Tl₂ZrS₃ (space group #11), Y_S defect / ML-r²SCAN+rVV10 with HSE06 band edges (remark: further charges may be stable) / (0/1+) charge transition level above the VBM 1.03 eV